Machine-learning estimates, not calculations

| compound | space group | system | method | remark | result |
|---|---|---|---|---|---|
| AlN | - | P on interstitial sites in the +1 charge state, wurtzite | ML-predicted r2SCAN | - | migration enthalpy 1.16 eV |
| rock-salt MgO | - | complex of fluorine at an oxygen site and a chromium atom at an interstitial site | ML-HSE06 | shallow levels aren't counted | transition level for +2/+1 relative to the VBM 4.3 eV |
| wurtzite ZnO | - | substitutional phosphorus on the zinc sublattice paired with tantalum replacing a zinc atom | surrogate HSE06 | - | defect-pair binding energy for P_Zn(+1) + Ta_Zn(+1) → P_Zn–Ta_Zn(+2) -0.11 eV |
| germanium | - | C(i)^+2 | estimated r2SCAN | - | migration barrier 0.66 eV |
| alpha-Al2O3 | R-3c | Sn occupying one Al site and a single Cd atom replacing Al on neighbouring sites | ML-HSE06 | - | binding energy (positive if they attract) (Fermi level at mid-gap) 0.59 eV |
| C | Fd-3m | first-neighbour pair formed by one Mo atom in place of a host C atom and Ru substituting for C | ML-HSE06 | - | binding energy with pair and constituents neutral 2.95 eV |
| InGaZnO4 | P2/m | Hf occupying one Ga site adjacent to the Co_i defect, an ordered alloy | estimated HSE06 | shallow levels aren't counted | transition level above valence band (+3/+2) 1.51 eV |
| monoclinic HfO2 | - | nearest-neighbour pair of interstitial Cu and H at an interstitial site | surrogate HSE06 | shallow levels aren't counted | transition level above valence band (+3/+2) 2.06 eV |
| c-BN | - | complex of a manganese interstitial and interstitial sodium | ML-HSE06 | - | binding energy of the pair in charge state +1 0.73 eV |
| GeO2 | - | 0 state of C substituting O and migrating via a O vacancy, rutile | ML-estimated r2SCAN | - | migration barrier 2.87 eV |
| LaAlO3 | R-3c | migration of interstitial molybdenum, rhombohedral, charge +2 | estimated r2SCAN | - | kinetic barrier to long-range diffusion 1.59 eV |
| zinc-blende SiGe | - | Ca_Si-Sb_Si pair, an ordered alloy | surrogate HSE06 | shallow levels aren't counted | +1/0 charge-state transition energy above the VBM 0.16 eV |
| ceria (CeO2) | Fm-3m | 1NN complex of Y occupying one Ce site with C at a site normally held by O | surrogate HSE06 | - | reaction energy gain for C_O(+6) + Y_Ce(-1) → C_O–Y_Ce(+5) 1.44 eV |
| hexagonal GaN | - | nearest-neighbour configuration of C at a site normally held by Ga and Ta on the Ga sublattice | estimated HSE06 | - | energy released by the reaction C_Ga(+1) + Ta_Ga(0) + e⁻ → C_Ga–Ta_Ga(0) 1.12 eV |
| orthorhombic Si2N2O | - | substitutional Zn on the Si site in the first coordination shell of Zn occupying one Si site | ML-HSE06 | shallow levels aren't counted | transition level above valence band (-2/-3) 2.89 eV |
| monoclinic ZrO2 | P21/c | interstitial Be next to interstitial vanadium (V, which isn't a vacancy) | ML-estimated HSE06 | shallow levels aren't counted | transition level above valence band (+3/+2) 3.64 eV |
| hexagonal La2O3 | - | O_i defect immediately neighbouring Cd on the La sublattice | ML-predicted HSE06 | shallow levels aren't counted | thermodynamic charge transition level (-3/-5) from the valence band 5.26 eV |
| α-quartz SiO2 | - | interstitial Be paired with F at an interstitial site at nearest-neighbour distance | ML-predicted HSE06 | - | binding energy of the -1 complex 0.5 eV |
| Hf0.5Zr0.5O2 in hafnia's polar orthorhombic form, with Hf and Zr in alternate (001) planes | - | Y on Zr's site next to interstitial Cr | surrogate HSE06 | shallow levels aren't counted | ε(+2/+1) − E_V 2.28 eV |
| cuprite (Cu2O) | - | nearest-neighbor pair of S replacing an O atom and a S_O substitution | ML-predicted HSE06 | - | binding energy (Fermi level at the conduction band's bottom) -0.03 eV |
| 4H-SiC | - | first-neighbour pair formed by O at an interstitial site and interstitial Na | ML-predicted HSE06 | shallow levels aren't counted | +1/-1 level, VBM-referenced 2.14 eV |
| zinc-blende CdTe | F-43m | Re_Cd-C_i pair | ML-predicted HSE06 | - | energy released by the reaction Re_Cd(0) + C_i(0) → Re_Cd–C_i(0) 0.58 eV |
| hafnon, HfSiO4 | - | complex of a W atom occupying a Si site and a Zn atom occupying a Si site | ML-HSE06 | - | binding energy of the pair in charge state 0 1.43 eV |
| zinc-blende GaP | - | N on the P sublattice in the first coordination shell of a single Li interstitial | ML-predicted HSE06 | - | reaction energy gain for N_P(0) + Li_i(+1) + 2 e⁻ → N_P–Li_i(-1) 0.18 eV |
| c-In2O3 | - | complex of Be in place of one In atom and Mg on the In site | surrogate HSE06 | - | binding energy (positive if they attract) (Be_In(-1) + Mg_In(-1) → Be_In–Mg_In(-2)) -0.33 eV |
| sphalerite (ZnS) | - | interstitial H atom immediately neighbouring one Hf atom in place of a host Zn atom | surrogate HSE06 | - | binding energy of the pair in charge state +1 1.72 eV |
| β-Si3N4 | P63/m | Re substituting for Si immediately neighbouring substitutional Ga on the N site | estimated HSE06 | - | binding energy (positive if they attract) (Fermi level at the valence band's top) -0.36 eV |
| cubic Y2O3 | - | Cl-on-O substitution in the first coordination shell of the Co interstitial | surrogate HSE06 | - | fixed-charge binding energy for Cl_O(+1) + Co_i(0) → Cl_O–Co_i(+1) 0.2 eV |
| rutile SnO2 | - | substitutional Be on the Sn sublattice next to a Ta atom occupying a Sn site | surrogate HSE06 | - | complex binding energy for total charge -1 1.29 eV |
| c-Si | - | interstitial Li next to an extra, interstitial Mn atom | ML-HSE06 | shallow levels aren't counted | +1/0 level below the conduction band minimum 0.19 eV |
| ZB InP | - | nearest-neighbor pair of an extra, interstitial C atom and As at a P site | estimated HSE06 | - | binding energy of the +1 complex 0.3 eV |
| CaF2 | Fm-3m | complex of sodium on the calcium site and a Si_Ca substitution | ML-predicted HSE06 | - | binding energy with pair and constituents neutral 5.22 eV |